Estimated by a model fitted to DFT

B4 ZnO, complex of beryllium in place of one zinc atom and copper at a zinc site
functional: ML-estimated HSE06
neutral binding energy: 0.12 eV

wurtzite AlN, Sc substituting for Al as a nearest neighbour of the Mg-on-Al substitution
functional: surrogate HSE06
remark: shallow levels aren't counted
energy of the 0/-1 transition above the valence band top: 0.72 eV

ZnS in F-43m, Ta in interstitial configuration in the +3 charge state, zinc-blende
functional: surrogate HSE06
diffusion barrier: 1.34 eV

wurtzite GaN, extra, interstitial beryllium atom paired with a gallium atom at an interstitial site
functional: surrogate HSE06
remark: shallow levels aren't counted
+5/+3 thermodynamic level below the CBM: 1.93 eV

silicon, Li substituting Si and migrating via a Si vacancy in charge state -2
functional: ML-predicted HSE06
long-range migration barrier: 1.61 eV

monoclinic ZrO2 in P21/c, In_Zr-W_Zr complex
functional: ML-HSE06
binding energy (positive if they attract) (In_Zr(-1) + W_Zr(+1) → In_Zr–W_Zr(0)): 0.35 eV

3C-SiC, 1NN complex of one Li atom in place of a host C atom with the Be_Si substitutional defect
functional: estimated HSE06
complex binding energy with E_F at mid-gap: 2.83 eV

rhombohedral LaAlO3 in R-3c, Na on Al's site next to interstitial K
functional: ML-estimated HSE06
E_B (neutral): 4.91 eV

monoclinic HfO2, Cd_Hf substitutional defect as a nearest neighbour of one Al atom in place of a host Hf atom
functional: ML-predicted HSE06
remark: shallow levels aren't counted
(0/-1) level measured from the valence band maximum: 0.87 eV

HfSiO4 in I41/amd, La on Hf's site next to N on O's site
functional: estimated HSE06
binding energy (positive if they attract) (Fermi level at the conduction band's bottom): -0.7 eV

zinc-blende GaAs, C_Ga substitutional defect paired with one Mg atom in place of a host Ga atom at nearest-neighbour distance
functional: estimated HSE06
binding energy with pair and constituents neutral: 1.79 eV

bulk 2H-WSe2, interstitially diffusing In in the +1 charge state
functional: ML-estimated r2SCAN
energy barrier for diffusion (excluding formation): 1.53 eV

θ-Al2O3 in C2/m, As on the O site next to Si substituting for Al
functional: ML-HSE06
remark: shallow levels aren't counted
+2/+1 charge-state transition energy above the VBM: 1.66 eV

zinc-blende SiGe, C on Si's site next to F on Si's site, an ordered alloy
functional: ML-predicted HSE06
binding energy of the neutral pair: 0.47 eV

orthorhombic Si2N2O, tin on the silicon site next to a F_i interstitial
functional: ML-estimated HSE06
remark: shallow levels aren't counted
+1/0 level, VBM-referenced: 0.52 eV

2H-MoS2 in P63/mmc, nearest-neighbor pair of Ge substituting for Mo and F at a S site
functional: ML-estimated HSE06
defect-pair binding energy for F_S(0) + Ge_Mo(-2) → F_S–Ge_Mo(-2): 0.67 eV

HfZrO4 in Pc, nearest-neighbor pair of a hydrogen interstitial and a lithium atom occupying a hafnium site, an ordered alloy
functional: ML-predicted HSE06
complex binding energy, Li_Hf(-3) + H_i(+1) → Li_Hf–H_i(-2): 1.37 eV

fluorite CaF2, P_F substitutional defect and O substituting for F on neighbouring sites
functional: estimated HSE06
remark: shallow levels aren't counted
+5/+3 ionization level above the VBM: 2.5 eV

monoclinic Ga2O3, N_i interstitial beside a lithium atom occupying a gallium site
functional: ML-predicted HSE06
remark: shallow levels aren't counted
0/-1 charge-state transition energy above the VBM: 2.33 eV

BN in F-43m, Cl_i interstitial next to an extra, interstitial Li atom
functional: ML-predicted HSE06
binding energy (positive if they attract) (Cl_i(0) + Li_i(+1) → Cl_i–Li_i(+1)): 0.94 eV

BAs, vacancy-assisted Ti on B sites (with V_B) carrying total charge -1, zinc-blende
functional: ML-r2SCAN
diffusion barrier: 3.78 eV

zinc-blende ZnSe, Ag_Zn-Ti_Zn complex
functional: ML-predicted HSE06
binding energy (positive if they attract) (Ag_Zn(-1) + Ti_Zn(0) → Ag_Zn–Ti_Zn(-1)): 0.09 eV

rutile TiO2, complex of a B_Ti substitution and an extra, interstitial Mn atom
functional: ML-estimated HSE06
remark: shallow levels aren't counted
ε(+1/0) − E_V: 2.47 eV

GaP, C_P–V_P complex [0], zinc-blende
functional: ML-estimated r2SCAN
migration barrier: 2.65 eV